Surrogate-model predictions for possibly hypothetical materials (not simulated directly):

| Crystal | Symmetry | Case | Method | Remark | Result |
|---|---|---|---|---|---|
| TlBaVO₄ | #62 | - | ML-r2SCAN | - | mean linear thermal expansion at 300 K 17 ppm/K |
| CrCo5P | P4/mmm | - | ML-r2SCAN | - | phonon-limited resistivity at 300 K 31 μΩ cm |
| a-HfSiO₄ with a MoTi overlayer | - | - | ML-r2SCAN | a learned potential made the glass; this method failed a lab check | effective work function 4.0 eV |
| MgCu2F6 | C2/m | - | ML-r2SCAN+U | without LO-TO splitting | highest zone-center phonon 546 cm⁻¹ |
| graphite contact to GaTe monolayer | - | - | ML-r2SCAN+rVV10 | - | unrelaxed work of separation 0.3 J/m² |
| Sn5O6 | P2/c | interstitial Zn, in the growth that favours it most | ML-r2SCAN with HSE06 band edges | further charges may be stable | formation energy with Fermi level in mid gap 1.8 eV |
| MnPt₃/SiGe(001) metal-semiconductor junction | - | - | ML-r2SCAN with HSE06 band edges | this method failed a lab check | electron barrier 0.8 eV |
| YCu₅(0001) (P6/mmm)/Te(101̄0) (P3₁21) | - | - | ML-r2SCAN+rVV10 with HSE06 band edges | this method failed a lab check | electron barrier 0.2 eV |
| Ru(0001) on LaScO3(100) (orthorhombic perovskite structure) | - | - | ML-r2SCAN+rVV10 | this method failed a lab check | work of separation 1.7 J/m² |
| GaGeTeSe glass (atomic ratio Ga:Ge:Te:Se = 5:6:58:31) | - | - | ML-r2SCAN+D3 | a learned potential made the glass | formation energy 0.0 eV/atom |
| C₁₂H₁₅Cl₂CoN₄O | #2 | - | ML-PBE0 | - | electronic permittivity 2.8 |
| YGa₀.₇₅Lu₀.₂₅O₃/NaSbO₃ heterojunction, coherently strained to (001)-oriented BaTiO₃ | - | - | an ML model of a dielectric-dependent hybrid + spin-orbit coupling | this method failed a lab check | electron barrier from the first layer into the second -3.7 eV |
| SrZn₂O₃ | #62 | - | ML-HSE06 | - | electronic permittivity 3.6 |
| GeSiTeSe glass (atomic ratio Ge:Si:Te:Se = 31:22:18:29) | - | - | ML-r2SCAN+D3 | a learned potential made the glass | formation energy 0.0 eV/atom |
| TaHS₂ | #160 | - | ML-r2SCAN | - | electronic permittivity by r2SCAN 8 |
| FeAl7(BAs4O16)(AsO4)5 | C2 | neutral O vacancy, O-rich | ML-r2SCAN | - | formation energy 2.6 eV |
| Im-3m Nb(110) on Fd-3m MgIn2S4(100) | - | - | ML-r2SCAN+rVV10 | this method failed a lab check | work of separation 2.8 J/m² |
| Al₅V₂P₃O₂₀ | #82 | T = 300 K | ML-r2SCAN | - | isotopically pure lattice thermal conductivity 7 W/(m K) |
| TaC on CdS(10-10) | - | - | ML-r2SCAN with HSE06 band edges | this method failed a lab check | electron barrier 0.0 eV |
| CuInSiS₄ | #82 | (121) slab | ML-r2SCAN+rVV10 | - | ionization energy 5.9 eV |
| VTe₂ contact to PtS₂ monolayer | - | - | ML-r2SCAN+rVV10 | - | unrelaxed work of separation 0.3 J/m² |
| In₃₁.₉B₄.₃Ti₃.₁O₆₀.₆ glass | - | - | ML-r2SCAN+rVV10 | a learned potential made the glass | Young's modulus 105 GPa |
| BaFe₂(P₂O₇)₂ | #2 | neutral missing O atom (VO), O-rich limit | ML-r2SCAN+U | - | formation energy 4.0 eV |
| Ni₂In/ZnTe(110) metal-semiconductor junction | - | - | ML-r2SCAN | - | interface energy 0.5 J/m² |